# Estimates from a network trained on simulations for real and hypothetical materials (not simulated directly)

[ML-r2SCAN+rVV10] ThSiSeS3 (space group C2, no. 5): mean sound speed = 2.31 km/s
[ML-r2SCAN meta-GGA] intermetallic CoInSn4 (space group C2/c, no. 15): mean sound speed = 1.75 km/s